Surrogate-model predictions:

[an ML model of a dielectric-dependent hybrid + spin-orbit coupling] β-Al0.75In0.25GaO3/β-AlGaO3 interface, pseudomorphic on β-AlGaO3(010) (remark: this method failed a lab check): ΔE_c (β-AlGaO3 relative to β-Al0.75In0.25GaO3) = 0.67 eV
[ML-r²SCAN] zirconium tantalum nitride Zr2Ta4N5 (space group R-3m): G = 166 GPa
[ML-r²SCAN] intermetallic LaAu6Al6 (space group Immm), (101) slab: surface energy γ = 1.08 J/m^2
[ML-r2SCAN+rVV10] potassium yttrium zinc bromide KYZnBr6 (space group P-31c): m_h = 6.0 m0
[ML-PBEsol] Cd16S15Br (space group I-43m): bulk modulus B = 56 GPa
[ML-r2SCAN+U] SrZn3Fe8O16 (space group I-42d), (100) surface: surface energy γ = 1.25 J/m^2
[ML-r²SCAN] OTi3N4 (space group Pm-3m): electrical resistivity at 300 K = 44.4 μΩ-cm
[ML-r2SCAN+rVV10 with HSE06 band edges] Ru (10-11)/monolayer WSSe (S side down) (remark: this method failed a lab check): n-type Schottky barrier height = 0.74 eV
[ML-r²SCAN] Mn3In/Al2O3 interface (remark: a learned potential made the glass; this method failed a lab check): effective workfunction Φ_eff = 4.23 eV
[ML-RPBE] samarium platinum boride SmPt4B (space group P6/mmm), (20-21) slab: E_ads(O) from RPBE = -0.61 eV
[ML-r²SCAN] lithium actinium magnesium nitride LiAcMgN2 (space group I-4m2): high-frequency dielectric constant = 6.83
[ML-r2SCAN+rVV10 with HSE06 band edges] orthorhombic TiGe2 (111) on cubic BAs (100) (remark: this method failed a lab check): n-type Schottky barrier height = 1.40 eV
[ML-r²SCAN] Ta(As) alloy at 400 K: grain boundary segregation free energy = -1.41 eV
[ML-r2SCAN+rVV10] cubic Ti3AlN (100) deposited on hexagonal NbN (10-11), fit 4 (remark: this method failed a lab check): work of separation = 4.35 J/m^2
[ML-r²SCAN] samarium zirconium niobium germanide Sm3Zr3Nb7Ge7 (space group Pmna) (remark: 4f levels left out): predicted E_g = 0.00 eV
[ML-HSE06] Be2Si5H8Cl8 (space group P2/m): predicted E_g = 4.19 eV
[ML-r2SCAN+U on a learned potential's paths] Li2Cr2Tc3SnO12 (space group P1), O vacancy migration, ion charge: -2, path: the easiest: migration barrier = 1.27 eV
[ML-r²SCAN] amorphous tin indium magnesium oxide (In/(Sn+In+Mg) = 0.2, Mg/(Sn+In+Mg) = 0.07) (remark: a learned potential made the glass): total dielectric constant (electronic + ionic) = 14.7
[ML-r2SCAN+U] mercury platinum chromium oxide HgPtCrO4 (space group P1): E_f = -1.18 eV atom⁻¹
[ML-r²SCAN] Ac8Se3S4 (space group C2/m): Drude plasma energy ħΩ_p = 2.80 eV
[an ML model of the study of adsorption in HSE06+D4 (starting from r2SCAN's structures)] Zr5P3La (space group P6_3/mcm), (11-22) slab: CO adsorption energy (HSE06+D4) = -3.26 eV
[an ML model of the study of a defect (r2SCAN, against HSE06's band edges)] Ca3GeO (space group Pnma), La on Ca's site (remark: further charges may be stable): defect formation energy at mid-gap under the most favorable growth conditions = 0.34 eV
[ML-r2SCAN+rVV10] cubic Na2O (111) deposited on orthorhombic PtGe2 (110) (remark: this method failed a lab check): work of separation = 0.83 J/m^2
[an ML model of a learned potential] amorphous MgSiTiON (19.9 at.% Mg, 19.9 at.% Si, 2.5 at.% Ti, 43.2 at.% O and 14.4 at.% N): mass per unit volume = 2.82 g/cm³
[ML-r2SCAN+U] CrXeF6 (space group P2_1/c): average electron effective mass = 23.1 m0
[ML-r²SCAN] Rh on O-terminated diamond (110): specific interface energy γ_i = 2.70 J/m^2
[ML-r2SCAN+rVV10] C12H16AgBrN4O6 (space group P-42_1c): m_h = 11.7 m0
[ML-r²SCAN] Cs3BSe3O12 (space group P2_1/c): m_h = 37 m0
[ML-r2SCAN+rVV10] rhombohedral RbSmSe2 (10-11) deposited on rhombohedral Zr3O (10-11) (remark: this method failed a lab check): work of separation = 1.31 J/m^2
[ML-r2SCAN+rVV10] Sr2Zn2Sb2O (space group P1), at 300 kelvin: k_L (no isotope scattering) = 2.34 W/m-K
[ML-PBEsol] Ba3LiNi2Ge3B (space group P4/mbm): E_f = -0.43 eV atom⁻¹
[ML-r2SCAN+rVV10] TlDy4Au3Se8 (space group P-6m2): G = 17.0 GPa